Output of a DFT surrogate for possibly hypothetical materials (not calculations):

[ML-r²SCAN] Y₅AgS₈ [I4̄]: electronic dielectric constant = 7.49
[ML-r²SCAN] Y₂HfO₄S [R3̄m]: electronic part of the relative permittivity at the r²SCAN level = 4.81
[ML-HSE06] HoOF [P4/nmm]: electronic dielectric constant = 3.17
[ML-HSE06] PdIrF₆ [P3̄1c]: electronic dielectric constant = 3.47
[ML-r2SCAN and r2SCAN+rVV10] K2SrCdSb2 [Pmc21]: electronic dielectric constant = 8.8
[ML-HSE06] Cu2HfO3 [P4/nmm]: electronic dielectric constant = 4.92
[ML-HSE06, on the structure from r2SCAN+U] Ca₄Mg₃TiVGaO₁₂ [P2₁]: electronic dielectric constant = 3.72
[ML-r2SCAN and r2SCAN+rVV10] PtGeSe3 [C2/m]: electronic dielectric constant = 8.8